Machine-learning estimates, not calculations

4H-SiC, B substituting for Si directly beside a single F atom replacing C by ML-predicted HSE06 → binding energy at E_F = the valence band's top 2.84 eV